Machine-learning estimates, not calculations

We ran ML-r2SCAN on mobile interstitial Br [+3] in anatase TiO2 and found that its rate-limiting migration barrier is 1.34 eV.
We ran ML-predicted HSE06 on the +1 state of As on the O site paired with a O vacancy in ZnO (wurtzite) and found that its migration barrier is 1.99 eV.
We ran surrogate r2SCAN on La(i)(+3) in zinc-blende GaSb and found that its rate-limiting migration barrier is 1.28 eV.
When Ar_i^0 in Hf0.5Zr0.5O2 in hafnia's polar orthorhombic form, with Hf and Zr in alternate (001) planes is calculated with ML-estimated r2SCAN, the activation energy for migration is 1.49 eV.
We ran ML-HSE06 on diffusion of interstitial vanadium in HfO2 (space group P2_1/c) (monoclinic, 5+ charge state) and found that its migration barrier is 2.18 eV.
We ran estimated r2SCAN on the interstitial As atom with charge 0 in Si2N2O (orthorhombic) and found that its migration barrier is 0.81 eV.
When interstitial Cr [+6] in SnO2 (rutile) is calculated with estimated r2SCAN, the migration barrier is 1.13 eV.
When the +3 state of diffusing Co interstitials in CdTe (zinc-blende) is calculated with ML-predicted r2SCAN, the hopping barrier for long-range diffusion is 0.75 eV.